Estimates, from a fitted model

Columns: ML-estimated bulk modulus [GPa]; ML-estimated highest phonon frequency [cm⁻¹]
LaH₃CSeO₇ = 47.7 2427
Gd₀.₀₅Dy₀.₉₅S = 98 288
NaEu(FeP)₄ = 76 434
Mn2.66Ge1.34 = 82 293
CsTbSe₂ = 38.7 179
CoMn₇O₁₂ = 172 684
Hf3MnCoGe4 = 149 300
Ti2BN = 245 763